Estimates for ideal, clean interfaces

R-3 BaSnF6(11-20) on Pnma Sr3SiO(100)
functional: ML-r2SCAN+rVV10
ideal work of separation (W<sub>sep</sub>): 0.88 J m-2

Pt(100) with a Cu(111) overlayer
functional: ML-r2SCAN+rVV10
ideal work of separation (W<sub>sep</sub>): 4.15 J m-2

Cr(110)/Re-terminated ReB<sub>2</sub>(0001)
functional: ML-r2SCAN+rVV10
remark: this method has passed no lab check, and failed one on pairs that react
separation work: 5.43 J m-2

Au(001) on Si3N4(0001) (α-silicon nitride structure)
functional: ML-r2SCAN+rVV10
remark: this method failed its lab check
separation work: 1.03 J m-2

Ba(110)/Nb<sub>2</sub>O<sub>5</sub>(100)
functional: ML-r2SCAN+rVV10
remark: this method failed a lab check: a work of adhesion's change between two substrates
separation work: 1.7 J m-2

Pm-3m SrMg(100) on Pnma SrCaSi(001)
functional: ML-r2SCAN+rVV10
remark: this method failed a lab check: work of separation
ideal work of separation (W<sub>sep</sub>): 1.11 J m-2

cubic CdS(110) with a VN(100) overlayer
functional: ML-r2SCAN+rVV10
remark: this method failed a lab check: work of separation
ideal work of separation (W<sub>sep</sub>): 0.65 J m-2

Pm-3m MgAu(110) on P-62m Pt2Ge(10-11)
functional: ML-r2SCAN+rVV10
ideal work of separation (W<sub>sep</sub>): 2.54 J m-2